Co2LaSc [Amm2] by ML-r2SCAN -> figure of merit ρ0λ 50 ×10⁻¹⁶ Ω m²